Learned estimates of DFT results for materials that may not exist (not simulated directly)

- orthorhombic indium metaphosphate [No. 20]: ML-r²SCAN vibrational free energy (200 K) 89.2 meV/atom